These calculated values have been blurred a little, so none is exact

approximate HSE06 predicts that the Lu_Hf-N_O complex in monoclinic HfO2 (remark: the host may rearrange around Lu_Hf–N_O(+3); the host may rearrange around Lu_Hf–N_O(+2)) has a transition level above valence band (+3/+2) of 1.36 eV.
approximate HSE06 predicts that the Ca_Al-Zr_Al complex in α-Al2O3 has a 0/-1 level relative to the VBM of 7.04 eV.
approximate HSE06 predicts that Ba on Zr's site in monoclinic ZrO2 (remark: the host may rearrange around Ba_Zr(0)) has a 0/-2 level relative to the VBM of 1.47 eV.
approximate HSE06 gives a complex of a B_C substitution and a Ga_Si substitution in 4H-SiC a ε(0/-1) − E_V of 1.4 eV.